At the ML-r²SCAN+rVV10 level, Ag2BaS2 (space group Pnma, no. 62) (remark: without LO-TO splitting) shows a top optical phonon of 278 cm⁻¹.
At the ML-r²SCAN+U level, Mg5Al3Fe2F25 (space group Cmcm) (remark: without LO-TO splitting) shows a top optical phonon of 716 cm⁻¹.
At the ML-r²SCAN+rVV10 level, Cu2RbSb3Sc2 (space group Immm, no. 71) (remark: without LO-TO splitting) shows a top optical phonon of 244 cm⁻¹.
At the ML-DFT-r2SCAN level, Sr2Ta2O7 (space group Cmc21) (remark: without LO-TO splitting) shows a top optical phonon of 891 cm⁻¹.
According to ML-DFT-r2SCAN, BaO5Zr2 (space group C2, no. 5) (remark: without LO-TO splitting) has a top optical phonon of 792 cm⁻¹.
At the ML-r²SCAN+U level, MgAuF5 (space group P-4) (remark: without LO-TO splitting) shows a top optical phonon of 613 cm⁻¹.
According to ML-DFT-r2SCAN, Mg15MnS16 (space group Im-3m) (remark: without LO-TO splitting) has a top optical phonon of 347 cm⁻¹.
According to ML-DFT-r2SCAN, AlCa2O5Sr (space group Ima2, no. 46) (remark: without LO-TO splitting) has a top optical phonon of 822 cm⁻¹.
At the ML-DFT-r2SCAN level, TlCrS2 (space group R-3m) (remark: without LO-TO splitting) shows a top optical phonon of 331 cm⁻¹.
At the ML-r²SCAN+U level, F13MgMn3 (space group Pmc21, no. 26) (remark: without LO-TO splitting) shows a top optical phonon of 738 cm⁻¹.
At the ML-DFT-r2SCAN level, Ag12CeIn4Pd (space group P63/m, no. 176) (remark: without LO-TO splitting) shows a top optical phonon of 177 cm⁻¹.
At the ML-DFT-r2SCAN level, IrRuY2 (space group Fm-3m, no. 225) (remark: without LO-TO splitting) shows a top optical phonon of 185 cm⁻¹.
At the ML-DFT-r2SCAN level, Li9Fe6V(PO4)8 (space group Pm) (remark: without LO-TO splitting) shows a top optical phonon of 1159 cm⁻¹.
According to ML-r²SCAN+rVV10, ordered Cs0.5Li0.5Br0.5Cl0.5 (space group P4/nmm, no. 129) (remark: without LO-TO splitting) has a top optical phonon of 367 cm⁻¹.
At the ML-r²SCAN+rVV10 level, KMgPS4 (space group P42/mnm, no. 136) (remark: without LO-TO splitting) shows a top optical phonon of 595 cm⁻¹.
At the ML-r²SCANh level, Ba3Nb2O8 (space group R-3m, no. 166) (remark: without LO-TO splitting) shows a top optical phonon of 865 cm⁻¹.
According to ML-DFT-HSE06, NNb3O16Y3Zr (space group C2/c, no. 15) (remark: without LO-TO splitting) has a top optical phonon of 1043 cm⁻¹.
At the ML-r²SCAN+rVV10 level, AgBaS3Sc (space group Pm, no. 6) (remark: without LO-TO splitting) shows a top optical phonon of 330 cm⁻¹.
At the ML-DFT-r2SCAN level, Cs2F6KRb3 (space group C2/m, no. 12) (remark: without LO-TO splitting) shows a top optical phonon of 265 cm⁻¹.
According to ML-r²SCANh, Al7Cu4LuO16 (space group P2/m, no. 10) (remark: without LO-TO splitting) has a top optical phonon of 819 cm⁻¹.
According to ML-DFT-r2SCAN, GaInMgS4 (space group I-4, no. 82) (remark: without LO-TO splitting) has a top optical phonon of 369 cm⁻¹.
At the ML-r²SCAN+rVV10 level, InNaS2SeZn (space group R3m, no. 160) (remark: without LO-TO splitting) shows a top optical phonon of 315 cm⁻¹.
At the ML-r²SCAN+U level, F6Mn2Pd (space group P42/mnm, no. 136) (remark: without LO-TO splitting) shows a top optical phonon of 487 cm⁻¹.
At the ML-r²SCAN+U+rVV10 level, FeMnO2 (space group P-4m2, no. 115) (remark: without LO-TO splitting) shows a top optical phonon of 551 cm⁻¹.